formula & space group & system & functional & remark & result \\
\hline
Sr₅Zr₂O₉ & #150 & arsenic replacing oxygen (AsO) & ML-HSE06 & further charges may be stable & (−1/0) thermodynamic transition level above the valence band edge 2.78 eV \\
melt-quenched amorphous Hf₀.₇₉Si₀.₁₅Y₀.₀₆OxNy (N/(N+O) = 0.24) & - & - & ML-r2SCAN+rVV10 & a learned potential made the glass & elastic modulus 147 GPa \\
In₀.₂₅Ga₀.₇₅Sb–In₀.₀₆₂₅Al₀.₉₃₇₅Sb heterointerface, coherently strained to (001)-oriented Al₀.₈₁₂₅Ga₀.₁₈₇₅Sb & - & - & ML-HSE06 with spin–orbit coupling & this method failed a lab check & valence band offset (first layer relative to the second layer) 0.47 eV \\
V₂B₃/In₂AsP(001) metal-semiconductor junction & - & - & ML-r2SCAN & - & interfacial energy 1.67 J/m2 \\
melt-quenched amorphous Ge₈Sb₃₀Se₄₂Te₂₀ & - & - & ML-r2SCAN+rVV10 & a learned potential made the glass & mass density 5.21 g cm⁻³ \\
RbLa₅Se₈ & #12 & - & ML-r2SCAN & - & hole effective mass mh* 1.82 m_0 \\
ordered MoTe₀.₅Se₀.₅S & #156 & - & ML-r2SCAN & - & room-temperature resistivity 74 micro-ohm cm \\
MnNb₉NiSnMo₇ & #11 & Sn/Ni site exchange, charge: 0 & ML-r2SCAN & - & site-exchange energy for two neighboring atoms 0.53 eV \\
ZrSiSe/single-layer ZrNCl & - & - & ML-r2SCAN+rVV10 with HSE06 band edges & this method failed a lab check & n-type SBH 0.37 eV \\
Ir(001)/Ta₂C(011̄2) & - & - & ML-r2SCAN+rVV10 & this method failed a lab check & W_sep 5.28 J/m2 \\
CaPd₃Al₂ & #74 & - & ML-r2SCAN & - & plasma frequency 4.16 eV \\
CdInSbTe & #160 & nitrogen replacing tellurium (NTe) & ML-r2SCAN+rVV10 with HSE06 band edges & further charges may be stable & (−1/0) thermodynamic transition level above the valence band edge 0.02 eV \\
AlSb (aluminum antimonide) & - & carbon replacing antimony (CSb) & ML-HSE06 & further charges may be stable & (−1/0) thermodynamic transition level above the valence band edge 0.05 eV \\
NaTaO₃ (sodium tantalum oxide) & #161 & - & ML-r2SCAN & - & orientation-averaged linear expansion coefficient α(300 K) 11.3 ppm/K \\
Pd₂Au₃ & #12 & - & ML-r2SCAN & - & ΔEf -0.08 eV atom⁻¹ \\
Ni₂WSe & #123 & - & ML-r2SCAN & - & plasma frequency 4.51 eV \\